ML-DD-RSH-CAM predicts that the point defect Sn_In in InSb (indium monoantimonide) (P6_3mc) (remark: further charges may be stable) has an E(0/+) - E_VBM of 0.45 eV.
ML-HSE06 gives Tm on Mg's site in Mg2HgS3 (Fdd2) (remark: further charges may be stable; 4f levels left out) an E(0/+) - E_VBM of 2.69 eV.